Estimated by a model fitted to DFT

{"formula": "2H-AlN", "case": "Na interstitial defect adjacent to As incorporated on the N sublattice", "xc": "estimated DFT-HSE06", "remark": "shallow levels aren't counted", "transition level above valence band (+2/+1) [eV]": 0.8}
{"formula": "rhombohedral LaAlO3", "sg": "R-3c", "case": "C on O's site next to interstitial Ni", "xc": "surrogate DFT-HSE06", "remark": "shallow levels aren't counted", "transition level above valence band (+1/0) [eV]": 2.84}
{"formula": "diamond cubic Si", "sg": "Fd-3m", "case": "interstitial Co next to interstitial Si", "xc": "estimated DFT-HSE06", "remark": "shallow levels aren't counted", "transition level above valence band (0/-1) [eV]": 0.95}
{"formula": "cubic BAs", "sg": "#216", "case": "H interstitial defect adjacent to Sc incorporated on the B sublattice", "xc": "ML-DFT-HSE06", "remark": "shallow levels aren't counted", "transition level above valence band (+1/-1) [eV]": 0.96}